{"compound": "dolomite-type MnSn(BO3)2(0001)", "system": "from the bulk band edges", "method": "ML-r²SCAN+U", "ionization potential [eV]": 4.93}